| Crystal | Symmetry | Case | Functional | Thermal diffusivity α (lattice only) [mm²/s] |
|---|---|---|---|---|
| monoclinic Ba2LaSO4 | P2/m, #10 | 300 K | ML-r²SCAN | 0.9 |
| triclinic C2H13NO12Se2U | P-1, #2 | 300 K | ML-r²SCAN+rVV10 | 0.6 |
| orthorhombic NdPS | Pnma, #62 | 300 K | ML-r²SCAN | 3.4 |
| monoclinic sodium zinc gallium sulfide NaZnGaS3 | Cm, #8 | 300 K | ML-r²SCAN | 2.7 |
| rhombohedral calcium gallium arsenide CaGa2As2 | R-3m, #166 | 300 K | ML-r²SCAN | 5 |
| NiGeTeO6 | P-31c | at 300 K | ML-r²SCAN+U | 5 |
| hexagonal gadolinium manganese aluminum sulfide Gd3MnAlS7 | P63, #173 | 300 K | ML-r²SCAN | 1.0 |
| tetragonal Ag2Al2SiS6 | P4/mmm, #123 | 300 K | ML-r²SCAN | 0.8 |